Calculated results with some random noise added

monoclinic HfO2 [P21/c], C on O's site / approximate HSE06 / ε(+1/-2) − E_V: 2.45 eV